These notes report only estimates from a machine-learned model of what the named methods would give, not calculations or measurements. Some random noise has been added.

For a system consisting of the C-Al pair (C_B–Al_i) in c-boron nitride, the surrogate HSE binding energy (> 0 is attractive) for neutral pair from neutral constituents is 2.3 eV.
Within surrogate HSE, the binding energy (positive if they attract) (between neutral defects) for the Sc_Mg–Au_i pair in B1 magnesium oxide comes to about 3.7 eV.
For Pd on the Sn site paired with an O vacancy defect (PdSn–VO) in cassiterite (stannic oxide), we find the surrogate HSE binding energy (positive if they attract) (between neutral defects) to be 1.87 eV.
Question: For the 1NN complex of Si at a site normally held by S with F substituting for S in single-layer WS$_{2}$, what is the pair binding energy (energy of the isolated neutral defects minus that of the neutral pair) in surrogate HSE? Answer: about 1.6 eV.
Within surrogate HSE, the binding energy (neutral defects, isolated defects minus complex) for a nearest-neighbor Zrᵢ–P_Cd pair in zincblende CdTe (F4̄3m, #216) comes to 3.12 eV.
For a scandium–chlorine defect pair (ScGa–ClN) in alpha-GaN, the binding energy E_b (energy released on pairing) for neutral pair from neutral constituents at the surrogate HSE level of theory is about 1.2 eV.
The entry for the Mn-Li pair (Mn_i–Li_i) in 3C-carborundum records the surrogate HSE binding energy (positive if they attract) (between neutral defects) as 1.1 eV.
This section concerns a nearest-neighbor V_O–Cd_Zn pair in indium gallium zinc oxide (#10, ordered alloy structure), whose binding energy for neutral defects (isolated defects minus complex) in surrogate HSE is 0.4 eV.
The short answer is that the surrogate HSE binding energy of the complex (> 0 is attractive) for neutral pair from neutral constituents for In on the Si site adjacent to Ru at an interstitial site in sinoite (Si2N2O) is 5.16 eV.
As for a vacancy of O next to P on O's site in HfO2 (Pca21), the pairing energy (energy cost of separating the pair) for neutral pair from neutral constituents with surrogate HSE comes out at about 3.3 eV.
For one Cl atom in place of a host Se atom next to an extra Au atom on the monolayer in single-layer MoSe$_{2}$ (remark: all defects neutral), the defect-pair binding energy at the surrogate HSE level of theory is 2.3 eV.
What does surrogate HSE give for the binding energy (positive if they attract) (between neutral defects) of Si on S's site next to interstitial Au in 2H-WS2 (P63/mmc)? about 1.8 eV.
